Values estimated by a neural network for materials that may not exist (not simulated directly).

ML-r²SCAN run on orthorhombic TiV2As3(0 0 1) (Pmc2_1) finished: γ_surf = 1.39 J m-2
ML-r²SCAN run on hexagonal PdP(20-21) (P6_3/mmc) finished: γ_surf = 0.63 J m-2
ML-r²SCAN+rVV10 run on Li5Ti3O8 (R-3m), (0001) surface finished: γ_surf = 1.00 J m-2
ML-r²SCAN+rVV10 run on rhombohedral As2TeSe2(10-14) (R-3m) finished: γ_surf = 0.28 J m-2
ML-r²SCAN+rVV10 run on trigonal Y3PaN2(10-11) (P-3) finished: γ_surf = 1.39 J m-2
ML-GGA-PBEsol run on Mn2SnN (P-6m2), (11-22) surface finished: γ_surf = 1.37 J m-2
ML-r²SCAN+U+rVV10 run on monoclinic Ca2Co2Cu8W3O24(3 1 -1) (C2) finished: γ_surf = 1.23 J m-2
ML-r²SCAN+rVV10 run on hexagonal Cs3SeS4(10-15) (P6mm) finished: γ_surf = 0.25 J m-2
ML-r²SCAN run on cubic HfRuAg(1 0 0) (F-43m) finished: γ_surf = 1.58 J m-2
ML-r²SCAN+D4 run on hexagonal Sc6CrSb2(30-31) (P-62m) finished: γ_surf = 1.26 J m-2
ML-r²SCAN run on La4BiO4H (Cmmm), (301) surface finished: γ_surf = 0.75 J m-2
ML-r²SCAN run on monoclinic Hf5Te(1 0 1) (C2/m) finished: γ_surf = 1.38 J m-2